## TiN(100) contact to 1L HfSe2
ML-r2SCAN+rVV10 with HSE06 band edges results
remark: this method failed a lab check
electron injection barrier: 0.14 eV

## monolayer Sb2Te3 on NiSi2(110)
ML-r2SCAN+rVV10 with HSE06 band edges results
remark: this method failed a lab check
electron injection barrier: -0.12 eV

## Bi(0001) contact to 1L phosphorene
ML-r2SCAN+rVV10 with HSE06 band edges results
remark: this method failed a lab check
electron injection barrier: 0.48 eV

## RuAl(110) contact to 1L ZrS2
ML-r2SCAN+rVV10 with HSE06 band edges results
remark: this method failed a lab check
electron injection barrier: 0.57 eV